Estimates, from a fitted model

For each compound: ML-estimated electron affinity [eV]; ML-estimated fundamental gap [eV]; ML-estimated α_L [10⁻⁶/K]; ML-estimated volume per atom [Å³/atom]; ML-estimated formation enthalpy [eV per atom]
ZnH₂In₂ClN₃ = 4.0 2.5 12.3 14.39 -0.36
ClF (chlorine monofluoride) = 4.1 3.7 43.4 20.0 -0.50
CrPb₅F₁₉ (chromium lead fluoride) = 5.6 3.1 22.1 15.36 -2.27
CF₃H₆NPb = 2.5 4.1 27.8 10.04 -0.95
Eu0.94Ba0.06Se = 2.8 2.1 13.8 30.0 -2.32
Ba₂Zn₂GeS₆ = 2.9 3.2 12.2 24.4 -1.44
Tm₄Cd₃S₉ (thulium cadmium sulfide) = 4.0 2.6 7.0 24.3 -1.74
SrZn₂Cd₃Sb₄ (strontium zinc cadmium antimonide) = 3.5 0.17 16.6 27.3 -0.33